# Surrogate-model predictions

Task: estimate the ML-HSE result for a (110)-oriented orthorhombic ordered In0.2Ga0.8Sb surface in Imm2, orthorhombic (from the bulk band edges).
Answer: ionization potential 4.71 eV

Q: What does ML-HSE give for In_i in triclinic Ca11In2Si4Sn2O26 in P-1, triclinic (remark: further charges may be stable)?
A: The transition level above valence band (+1/0) is 4.45 eV.

Task: estimate the ML-r²SCAN result for LaNi2Ge2N in I4/mmm.
Answer: predicted band gap 0.00 eV

Task: estimate the ML-r2SCAN+U result for triclinic Sr4Co4VO28P7 in P1, triclinic.
Answer: predicted band gap 1.76 eV

Q: What does ML-r²SCAN give for LaF3 in P63/m?
A: The electronic permittivity is 2.53.

Task: estimate the ML-r²SCAN result for a (10-14)-oriented rhombohedral Rh3ScNa4O8 surface in R-3m, rhombohedral.
Answer: ionization potential 3.58 eV

Task: estimate the ML-r2SCAN+rVV10 result for amorphous In13Te42Se45 (remark: a learned potential made the glass).
Answer: density 5.37 g/cm³

Q: What does ML-DD-r2SCANH with spin-orbit coupling give for triclinic Mo3Ga2Cd2Al2Se6S9 in P1, triclinic?
A: The predicted band gap is 1.72 eV.

Task: estimate the ML-r²SCAN result for a (110)-oriented orthorhombic GaV4C2 surface in Cmcm, orthorhombic.
Answer: work function 3.80 eV

Task: estimate the ML-r²SCAN result for Sr2GaSi2Pt4 in Pnma.
Answer: shear modulus 34.8 GPa

Task: estimate the ML-r2SCAN+rVV10 result for amorphous 70.8SiO2·16.8B2O3·7.5Na2O·5TiO2 (remark: a learned potential made the glass).
Answer: density 2.20 g/cm³

Q: What does ML-r²SCAN give for AlN(0001) covered by SrGe?
A: The interface energy is 1.70 J/m².